# A fitted model's guesses for real and hypothetical materials (not calculations)

According to ML-r²SCAN, SiGe(110) contacted by TaNi$_2$ has an interface energy of 0.44 J/m².
According to ML-r²SCAN, TiNiGa on Cd2SeTe(110) has an interface energy of 0.74 J/m².
At the ML-r²SCAN level, AlSb(110) contacted by Ag shows an interface energy of 0.69 J/m².
According to ML-r²SCAN, InAlAs$_2$(110) contacted by Nb$_5$Sb$_4$ has an interface energy of 0.93 J/m².
According to ML-r²SCAN, AlGaN$_2$(10$\bar{1}$0) contacted by Ca has an interface energy of -0.27 J/m².
According to ML-r²SCAN, diamond(110) contacted by Pt has an interface energy of 3.87 J/m².
According to ML-r²SCAN, AlN(10$\bar{1}$0) contacted by Au$_2$Pb has an interface energy of 1.74 J/m².
According to ML-r²SCAN, AlGaN$_2$(000$\bar{1}$) contacted by Mg$_3$La has an interface energy of -0.01 J/m².
According to ML-r²SCAN, IrSn on ZnO(10-10) has an interface energy of 1.08 J/m².
According to ML-r²SCAN, c-BN(001) contacted by CaMg$_2$ has an interface energy of 2.99 J/m².
According to ML-r²SCAN, CdS(0001) contacted by TaV$_2$ has an interface energy of -0.38 J/m².
At the ML-r²SCAN level, Ga$_2$AsP(110) contacted by Pt shows an interface energy of -1.06 J/m².
According to ML-r²SCAN, BP(110) contacted by NiBi$_2$ has an interface energy of 1.40 J/m².
At the ML-r²SCAN level, AlN(10$\bar{1}$0) contacted by Cd shows an interface energy of 1.92 J/m².
At the ML-r²SCAN level, La3In on Cd2SeTe(110) shows an interface energy of -2.58 J/m².
According to ML-r²SCAN, HfGe2 on AlP(001) has an interface energy of 0.42 J/m².